chromium aluminum phosphide CrAlP2 (I-42d), Al hopping between interstitial positions, ion charge: 3, path: the easiest
functional: ML-HSE06 on a learned potential's paths
migration barrier: 0.75 eV

Ba2ZrO4 (Pbam), Ba migration by the vacancy mechanism, charge: 2, path: the easiest
functional: ML-r2SCAN on a learned potential's paths
migration barrier: 0.58 eV

Zn2(WO3)Cl2 (Pccn), Cl migration by the vacancy mechanism, charge: -1, path: the easiest
functional: ML-r2SCAN+rVV10 on a learned potential's paths
migration barrier: 0.85 eV

Zr2RuB6 (Pnma), Ru migration by the interstitial mechanism, path: the easiest
functional: ML-r2SCAN on a learned potential's paths
migration barrier: 1.23 eV

gold tantalum oxide AuTaO4 (P21/m), migration of the Au vacancy, ion charge: 3, path: the easiest
functional: ML-HSE06 on a learned potential's paths
migration barrier: 2.03 eV

cesium potassium arsenide Cs2KAs (F-43m), migration of the Cs vacancy, path: the easiest
functional: ML-HSE06 on a learned potential's paths
migration barrier: 0.23 eV

Gd4ThV4Sn4Se14O12 (Pmn21), migration of the Se vacancy, ion charge: -2, path: the easiest
functional: ML-r2SCAN on a learned potential's paths
migration barrier: 0.84 eV

lanthanum aluminum oxide La5Al2O12 (C2), La hopping between interstitial positions, ion charge: 3, path: the easiest
functional: ML-r2SCAN+U on a learned potential's paths
migration barrier: 1.26 eV